Machine-learning estimates, not calculations

Calculations on F-43m AlP(111)B on P42/mnm TiO2(100) with surrogate r2SCAN+rVV10 yield a work of interfacial separation of 0.57 J/m^2.

Calculations on cubic ScPt₃(111) deposited on wurtzite-derived Zn₂PN₃(100) with surrogate r2SCAN+rVV10 (remark: this method failed a lab check: work of separation) yield a work of interfacial separation of 1.9 J/m^2.

Calculations on R-3 In6WO12(11-20) on Pnma ThS2(100) with surrogate r2SCAN+rVV10 yield a work of interfacial separation of 0.98 J/m^2.

With surrogate r2SCAN+rVV10, we obtain for cubic LuS(100) deposited on TiSi₂(001) (Cmcm) a work of interfacial separation of 1.58 J/m^2.

Calculations on trigonal TiSe₂(0001) deposited on C15 HfMo₂(111) with surrogate r2SCAN+rVV10 yield a work of interfacial separation of 2.39 J/m^2.

With surrogate r2SCAN+rVV10, we obtain for bcc Li(111) deposited on hexagonal NaO(101̄0) (remark: this method failed a lab check: work of separation) a work of interfacial separation of 1.24 J/m^2.

With surrogate r2SCAN+rVV10, we obtain for cubic YMg(100) deposited on orthorhombic YCuS₂(100) (remark: this method failed a lab check: work of separation) a work of interfacial separation of 1.39 J/m^2.

With surrogate r2SCAN+rVV10, we obtain for cubic Rb₂PtCl₆(110) deposited on cubic Na₂Se(110) a work of interfacial separation of 0.33 J/m^2.

With surrogate r2SCAN+rVV10, we obtain for cubic YZn(111) deposited on trigonal BaMg₂P₂(0001) (remark: this method failed a lab check: work of separation) a work of interfacial separation of 1.59 J/m^2.

Calculations on tetragonal CdSnAs₂(110) deposited on cubic CsAu(110) with surrogate r2SCAN+rVV10 yield a work of interfacial separation of 0.73 J/m^2.

With surrogate r2SCAN+rVV10, we obtain for orthorhombic LaYO₃(110) deposited on rhombohedral B₆As(011̄2) a work of interfacial separation of 1.71 J/m^2.

Calculations on hexagonal MnSb(101̄0) deposited on tetragonal AgAlSe₂(101) with surrogate r2SCAN+rVV10 (remark: this method failed a lab check: work of separation) yield a work of interfacial separation of 0.71 J/m^2.

Calculations on rhombohedral MgPdF₆(0001) deposited on rhombohedral InF₃(0001) with surrogate r2SCAN+rVV10 yield a work of interfacial separation of 0.82 J/m^2.

Calculations on a Ga(010)/rock salt-structured ScN(001) stack with surrogate r2SCAN+rVV10 (remark: this method failed its lab check) yield a work of separation (WoS) of 0.92 J/m^2.

Calculations on fcc Ag(111) deposited on trigonal GaAsO₄(011̄2) with surrogate r2SCAN+rVV10 (remark: this method failed a lab check: work of separation) yield a work of interfacial separation of 0.86 J/m^2.

Calculations on tetragonal VNi₃(001) deposited on α-CdP₂(010) with surrogate r2SCAN+rVV10 (remark: this method failed a lab check: work of separation) yield a work of interfacial separation of 2.73 J/m^2.

Calculations on cubic NiAl(111) deposited on tetragonal La₂O₂Te(101) with surrogate r2SCAN+rVV10 (remark: this method failed a lab check: work of separation) yield a work of interfacial separation of 1.25 J/m^2.

With surrogate r2SCAN+rVV10, we obtain for C15 YPt₂(100) deposited on cubic TiN(100) a work of interfacial separation of 1.89 J/m^2.

With surrogate r2SCAN+rVV10, we obtain for a CuAu(101)/molybdenum disilicide-structured MoSi₂(001) stack (remark: this method has passed no lab check, and failed one on pairs that react) a work of separation (WoS) of 2.8 J/m^2.

With surrogate r2SCAN+rVV10, we obtain for Cmcm TiSi2(001) on R-3m RbHoO2(10-11) (remark: this method failed a lab check: work of separation) a work of interfacial separation of 0.72 J/m^2.

With surrogate r2SCAN+rVV10, we obtain for cubic Cs₂SnCl₆(110) deposited on half-Heusler ZrCoBi(110) a work of interfacial separation of 1.43 J/m^2.

Calculations on rhombohedral Ba₂NF(011̄2) deposited on orthorhombic RuGa₂(001) with surrogate r2SCAN+rVV10 yield a work of interfacial separation of 0.78 J/m^2.

With surrogate r2SCAN+rVV10, we obtain for hexagonal NbN(101̄0) deposited on hexagonal InGaO₃(0001) (remark: this method failed a lab check: work of separation) a work of interfacial separation of 0.97 J/m^2.

Calculations on fcc Cu(100) deposited on monoclinic Pd₇Se₂(001) with surrogate r2SCAN+rVV10 yield a work of interfacial separation of 2.85 J/m^2.

With surrogate r2SCAN+rVV10, we obtain for ε-Cu₁₅Si₄(100) deposited on orthorhombic SrCaGe(100) (remark: this method failed a lab check: work of separation) a work of interfacial separation of 1.69 J/m^2.

With surrogate r2SCAN+rVV10, we obtain for cubic LaTe(100) deposited on fcc Pb(110) a work of interfacial separation of 0.84 J/m^2.

Calculations on CrB-type NiB(010) deposited on C15 HfMo₂(110) with surrogate r2SCAN+rVV10 yield a work of interfacial separation of 4.29 J/m^2.

With surrogate r2SCAN+rVV10, we obtain for an Ag(001)/Ga-terminated 211 MAX-structured Ti₂GaC(0001) stack (remark: this method has passed no lab check, and failed one on pairs that react) a work of separation (WoS) of 2.14 J/m^2.

With surrogate r2SCAN+rVV10, we obtain for P63/mmc Ho(0001) on P63/mmc CuScO2(10-10) (remark: this method failed a lab check: work of separation) a work of interfacial separation of 2.62 J/m^2.

Calculations on A15 Cr₃Si(111) deposited on trigonal Sb₂Te(0001) with surrogate r2SCAN+rVV10 yield a work of interfacial separation of 2.61 J/m^2.

With surrogate r2SCAN+rVV10, we obtain for rhombohedral Bi₄Se₃(0001) deposited on rhombohedral TlBiS₂(0001) (remark: this method failed a lab check: work of separation) a work of interfacial separation of 0.29 J/m^2.

With surrogate r2SCAN+rVV10, we obtain for δ-NbN(100) deposited on bcc Li(100) a work of interfacial separation of 1.65 J/m^2.